Machine-learning estimates, not calculations

| crystal | case | theory | remark | charge transition level (+2/+1) below the conduction band minimum [eV] |
|---|---|---|---|---|
| α-Al2O3 | In_Al-N_i complex | ML-predicted HSE06 | shallow levels aren't counted | 6.6 |